Estimated by a model fitted to DFT

Pmmn CuTe(001) on P63/mmc Al5C3N(0001)
functional: ML-r²SCAN+rVV10
remark: this method failed a lab check: work of separation
work of separation: 0.3 J/m²

orthorhombic Ti3B4(001)/tetragonal RbN3(101)
functional: ML-r²SCAN+rVV10
remark: this method failed a lab check: work of separation
work of separation: 0.6 J/m²

Fd-3m SrPd2(111) on Pnma GdScO3(110)
functional: ML-r²SCAN+rVV10
remark: this method failed a lab check: work of separation
work of separation: 1.6 J/m²

rhombohedral B13C2(0001)/tetragonal ThOTe(001)
functional: ML-r²SCAN+rVV10
remark: this method failed a lab check: work of separation
work of separation: 0.8 J/m²

I4/mmm ZrH2(101) on Pm-3m MgAu(110)
functional: ML-r²SCAN+rVV10
work of separation: 1.7 J/m²

hexagonal LiPd(10-11)/orthorhombic BaPdS2(110)
functional: ML-r²SCAN+rVV10
remark: this method failed a lab check: work of separation
work of separation: 1.2 J/m²

Cu(111)–Ti5Si3(10−10) (Mn5Si3 type) interface
functional: ML-r²SCAN+rVV10
remark: this method has passed no lab check, and failed one on pairs that react
work of separation: 3.4 J/m²

B2 TbMg(100)/kesterite Cu2ZnGeTe4(001)
functional: ML-r²SCAN+rVV10
remark: this method failed a lab check: work of separation
work of separation: 2.8 J/m²